Learned estimates of DFT results for real and hypothetical materials.

Within ML-r²SCAN, Li₄CaZr₃Cu₂O₇ (P-43n) is found to have a reflectance (450 nm) of 23.0 %. Within ML-r2SCAN+rVV10, Sc₂InSe (P6₃/mmc) is found to have a reflectance (450 nm) of 43.0 %. BaLa₂Ga₄PtAu₈ (R-3m) was studied in ML-r²SCAN, where its reflectance (450 nm) equals 48.9 %. Ti₃TaN₂Sb₂ (Fmmm) was studied in ML-r²SCAN, where its reflectance (450 nm) equals 48.8 %. La₃ZnGa₃Si₅Ge₄F₂ (P-4m2) was studied in ML-r²SCAN, where its reflectance (450 nm) equals 53.6 %. Within ML-r²SCAN, LaNi₂As₂ (C2/m) is found to have a reflectance (450 nm) of 39.9 %. Ca₂N (calcium subnitride) (P-3m1) was studied in ML-r2SCAN+rVV10, where its reflectance (450 nm) equals 22.8 %. Cu2AgGa8 (C2/m) was studied in ML-r²SCAN, where its reflectance (450 nm) equals 77.9 %. Within ML-r²SCAN, VWFePt (Pmmm) is found to have a reflectance (450 nm) of 58.9 %. Y₄Mg₃ (P6/mmm) was studied in ML-r²SCAN, where its reflectance (450 nm) equals 54.8 %. VNi3Zn2 (P4/mmm) was studied in ML-r²SCAN, where its reflectance (450 nm) equals 53.5 %. La₄AsTa₂S (Cmcm) was studied in ML-r2SCAN+rVV10, where its reflectance (450 nm) equals 43.4 %.